Surrogate-model predictions

{"formula": "o-HfO2", "sg": "Pca2_1, orthorhombic", "case": "O_{Hf}-La_{Hf} complex", "xc": "ML-predicted HSE06 hybrid DFT", "remark": "shallow levels aren't counted", "(5-/6-) CTL above the VBM [eV]": 5.55}